A fitted model's guesses for materials that may not exist

compound	functional	predicted bandgap of the first layer [eV]
interface of Ga$_{0.4375}$In$_{0.5625}$As with In$_{0.5625}$Ga$_{0.4375}$As$_{0.8125}$Sb$_{0.1875}$ on GaSb(110)	ML-HSE06 + spin-orbit coupling	0.22
interface of In$_{0.5}$Ga$_{0.5}$As$_{0.625}$Sb$_{0.375}$ with Al$_{0.9375}$In$_{0.0625}$Sb on InAs(001)	ML-HSE06 + spin-orbit coupling	0.25
interface of Ga$_{0.3125}$Al$_{0.6875}$As with GaSb$_{0.125}$As$_{0.875}$ on In$_{0.375}$Ga$_{0.625}$As(001)	ML-HSE06 + spin-orbit coupling	1.7
interface of Ga$_{0.0625}$In$_{0.9375}$As with Mg$_{0.1875}$Cd$_{0.8125}$Se on InP(001)	ML-HSE06 + spin-orbit coupling	0.34
interface of In$_{0.8125}$Al$_{0.0625}$Ga$_{0.125}$Sb with InSb on InAs(001)	ML-HSE06 + spin-orbit coupling	0.22
AlAs/GaAs0.625Sb0.375 on GaAs(110)	ML-HSE06 + spin-orbit coupling	2.0
interface of In$_{0.5}$Al$_{0.1875}$Ga$_{0.3125}$As with AlP on InP(001)	ML-HSE06 + spin-orbit coupling	0.9
interface of GaP$_{0.1875}$As$_{0.8125}$ with Ga$_{0.3125}$In$_{0.6875}$P on GaAs(001)	ML-HSE06 + spin-orbit coupling	1.5
interface of InP$_{0.25}$As$_{0.75}$ with Ga$_{0.8125}$Al$_{0.1875}$As on GaAs(001)	ML-HSE06 + spin-orbit coupling	0.6
interface of Ge$_{0.375}$Si$_{0.625}$ with Ge$_{0.15625}$Si$_{0.84375}$ on Ge(110)	ML-HSE06 + spin-orbit coupling	0.9
interface of In$_{0.8125}$Al$_{0.125}$Ga$_{0.0625}$As with In$_{0.25}$Al$_{0.75}$As$_{0.1875}$Sb$_{0.8125}$ on GaSb(001)	ML-HSE06 + spin-orbit coupling	0.42
interface of Al$_{0.6875}$Ga$_{0.3125}$As$_{0.5}$P$_{0.5}$ with AlP$_{0.125}$As$_{0.875}$ on GaAs(001)	ML-HSE06 + spin-orbit coupling	1.9